Learned estimates of DFT results (not simulated directly).

| compound | symmetry | case | method | remark | result |
|---|---|---|---|---|---|
| rhombohedral C11Ta5Tm6 | R3m, No. 160 | - | ML-DFT-r2SCAN | 4f levels left out | estimated energy band gap 0.00 eV |
| rhombohedral antimony (Sb) | R-3m, No. 166 | dilute Ni impurity | ML-r2SCAN+rVV10 | - | heat of solution with respect to the pure elemental solute 0.98 eV |
| amorphous 68.3ZnO–19.8Al2O3–12BaO (mol%) | - | - | ML-DFT-r2SCAN | a learned potential made the glass | total dielectric constant (electronic + ionic) 11.0 |
| Ta2C(01-11) grown on Nb2Se9(001) | - | - | ML-r2SCAN+rVV10 | this method failed a lab check | work of separation per unit area 2.58 J m-2 |
| Y8Hf3HgB11 | Pmmm | - | ML-DFT-r2SCAN | - | intraband plasma energy at the r2SCAN level 2.47 eV |
| monoclinic AuBO3 | P2_1/c, No. 14 | - | ML-DFT-HSE06 | - | estimated energy band gap 2.75 eV |
| tetragonal AsCu2La2O2S | P4mm, No. 99 | - | ML-DFT-r2SCAN | - | shear modulus 42.5 GPa |
| SrTiO3(100) on a TiPtGe(100) substrate | - | - | ML-r2SCAN+rVV10 with HSE06 band edges | - | VBM of SrTiO3 relative to TiPtGe -2.80 eV |
| β-In0.25Ga1.75O3/β-Al1.25In0.5Ga0.25O3 heterojunction, strained to β-Ga2O3 (001) | - | - | an ML model of a dielectric-dependent hybrid + spin-orbit coupling | this method failed a lab check | VBM of β-In0.25Ga1.75O3 relative to β-Al1.25In0.5Ga0.25O3 0.13 eV |
| monoclinic F5GaKLi | C2/c, No. 15 | - | ML-DFT-HSE06 | - | estimated energy band gap 8.49 eV |
| trigonal Hf4Mg3Sc2SnTi2 | P-3, No. 147 | - | ML-DFT-r2SCAN | - | B_0 77 GPa |
| CrB(010)/NdAlO3(0001), lattice match 4 | - | - | ML-r2SCAN+rVV10 with HSE06 band edges | this method failed a lab check; 4f levels left out | Schottky barrier height for electrons 1.59 eV |
| tetragonal Ag2Al6Cd4InScTe17 | I-42m, No. 121 | - | ML-r2SCAN+rVV10 | - | estimated energy band gap 1.56 eV |
| orthorhombic CoF6H6Mg4Sr | Pna2_1, No. 33 | - | ML-DFT-HSE06 | - | estimated energy band gap 4.06 eV |
| CaZnSbH | P3m1 | - | ML-DFT-r2SCAN | - | hole eff. mass 0.314 mₑ |
| Si0.71875Ge0.28125/Si0.25Ge0.75 heterojunction, strained to Ge (001) | - | - | ML-HSE06 + spin-orbit coupling | this method failed a lab check | VBM of Si0.71875Ge0.28125 relative to Si0.25Ge0.75 -0.23 eV |